Rough figures, taken from calculations and perturbed at random

According to approximate HSE06, Hf substituting for Al beside substitutional Ge on the Al sublattice in α-Al2O3 (remark: some electrons of Ge_Al–Hf_Al(-4) may be the host's own; Ge_Al–Hf_Al(-4) may not be converged; the host may rearrange around Ge_Al–Hf_Al(-4); some electrons of Ge_Al(-3) may be the host's own; some electrons of Hf_Al(-2) may be the host's own) has a Fermi-level-dependent binding energy at the conduction band's bottom of 1.37 eV.